A fitted model's guesses for possibly hypothetical materials (not simulated directly):

ML-r2SCAN meta-GGA predicts that Zr and Ca on each other's sites in triclinic Zr4Ca4Ge7SiO28 (P1) (charge: 0) has an energy to exchange two nearby atoms of 1.52 eV. ML-r2SCAN meta-GGA gives Ra and Hf on each other's sites in tetragonal HfRaN2 (P4/nmm) (charge: 0) an energy to exchange two nearby atoms of 3.75 eV. ML-r²SCAN+rVV10 gives Np and K on each other's sites in monoclinic NpCaK2Te4 (P2/m) (charge: 0) an energy to exchange two nearby atoms of 1.09 eV. ML-r2SCAN meta-GGA predicts that Ag and Si on each other's sites in tetragonal Ag2SrSi2 (I4/mmm) (charge: 0) has an energy to exchange two nearby atoms of 0.79 eV. ML-r²SCAN+rVV10 gives La and Ru on each other's sites in tetragonal RuLa2Se (P4mm) (charge: 0) an energy to exchange two nearby atoms of 3.79 eV. ML-r2SCAN meta-GGA predicts that Ni and Ge on each other's sites in rhombohedral Ni9Y2Ge4 (R-3m) (charge: 0) has an energy to exchange two nearby atoms of 1.07 eV. ML-r2SCAN meta-GGA gives Ir and Pt on each other's sites in tetragonal IrPt (P4/nmm) (charge: 0) an energy to exchange two nearby atoms of 0.15 eV. ML-r2SCAN meta-GGA gives Ta and Sc on each other's sites in monoclinic Ti7Ta2Sc7C8N8 (C2/m) (charge: 0) an energy to exchange two nearby atoms of -0.17 eV. ML-r2SCAN meta-GGA predicts that Au and Ta on each other's sites in tetragonal AuTa3 (I-4) (charge: 0) has an energy to exchange two nearby atoms of 0.79 eV. ML-r2SCAN meta-GGA gives As and Cu on each other's sites in tetragonal Cu2SrAs2 (I4/mmm) (charge: 0) an energy to exchange two nearby atoms of 1.94 eV. ML-r2SCAN meta-GGA gives V and Ge on each other's sites in orthorhombic AlV12Ge3 (Pmmm) (charge: 0) an energy to exchange two nearby atoms of 0.52 eV. ML-r2SCAN meta-GGA predicts that Y and Co on each other's sites in LuYCo2C2 (P42/mcm) (charge: 0) has an energy to exchange two nearby atoms of 4.37 eV.